Estimates for ideal, clean interfaces

ML-predicted r²SCAN+rVV10 run on SiC(110) (F-43m)/Cu2HgSiTe4(110) finished: work of separation = 1.13 J/m²
ML-predicted r²SCAN+rVV10 run on IrGe4(10-11)/ZrS2(0001) (remark: this method failed a lab check: work of separation) finished: work of separation = 0.46 J/m²
ML-predicted r²SCAN+rVV10 run on P6/mmm ZrB2(11-20) on Pm-3m SmRh(100) finished: work of separation = 4.33 J/m²
ML-predicted r²SCAN+rVV10 run on P63/mmc Dy(0001) on P212121 BaSiO3(001) (remark: this method failed a lab check: work of separation) finished: work of separation = 1.14 J/m²
ML-predicted r²SCAN+rVV10 run on GaAs(111)B/WS2(0001) finished: work of separation = 0.28 J/m²
ML-predicted r²SCAN+rVV10 run on YIr2(110)/Cu6Sn5(001) finished: work of separation = 3.4 J/m²
ML-predicted r²SCAN+rVV10 run on Ca(111)/YCu5(0001) finished: work of separation = 2.24 J/m²
ML-predicted r²SCAN+rVV10 run on Pm-3m Ti3InN(100) on Pbca PdSe2(001) (remark: this method failed a lab check: work of separation) finished: work of separation = 2.65 J/m²
ML-predicted r²SCAN+rVV10 run on I-4 Cu2ZnSnSe4(100) on Pm-3m KMgF3(100) finished: work of separation = 0.23 J/m²
ML-predicted r²SCAN+rVV10 run on P42/mnm V8N(110) on F-43m GaSb(100) (remark: this method failed a lab check: work of separation) finished: work of separation = 3.34 J/m²
ML-predicted r²SCAN+rVV10 run on Li(110)–Zr-ended SrZrO3(101) (orthorhombic perovskite type) interface (remark: this method failed a lab check: a work of adhesion's change between two substrates) finished: work of separation = 1.13 J/m²
ML-predicted r²SCAN+rVV10 run on Nb(100)/TaTe4(100) finished: work of separation = 2.76 J/m²
ML-predicted r²SCAN+rVV10 run on HfH2(112)/NaF(100) (remark: this method failed a lab check: work of separation) finished: work of separation = 1.13 J/m²
ML-predicted r²SCAN+rVV10 run on HgIn(01-12)/Fe3Al(111) finished: work of separation = 2.34 J/m²
ML-predicted r²SCAN+rVV10 run on I4/mmm MoSi2(101) on I4/mmm In(101) finished: work of separation = 1.67 J/m²
ML-predicted r²SCAN+rVV10 run on Cmcm YGe3(010) on Fd-3m Ge(100) (remark: this method failed a lab check: work of separation) finished: work of separation = 2.41 J/m²
ML-predicted r²SCAN+rVV10 run on PdTe2(0001)/ScAl3(100) finished: work of separation = 1.54 J/m²
ML-predicted r²SCAN+rVV10 run on Pd13Te3(100)/LaTe(100) finished: work of separation = 2.32 J/m²
ML-predicted r²SCAN+rVV10 run on TiH2(101)/TiO2(110) (P42/mnm) (remark: this method failed a lab check: work of separation) finished: work of separation = 1.41 J/m²
ML-predicted r²SCAN+rVV10 run on NbSe2(0001)/Ru(10-10) finished: work of separation = 2.18 J/m²
ML-predicted r²SCAN+rVV10 run on TlAsS2(001)/SrN6(001) finished: work of separation = 0.29 J/m²
ML-predicted r²SCAN+rVV10 run on SrTiO3(100)/BaSrTi2O6(110) [perovskite (100)] finished: work of separation = 2.93 J/m²
ML-predicted r²SCAN+rVV10 run on I4/mmm Sr4P2O(001) on P42/mcm AgTaF6(110) finished: work of separation = 0.62 J/m²
ML-predicted r²SCAN+rVV10 run on C2/m Pt3Si(10-1) on I-42d ZnGeP2(110) (remark: this method failed a lab check: work of separation) finished: work of separation = 2.07 J/m²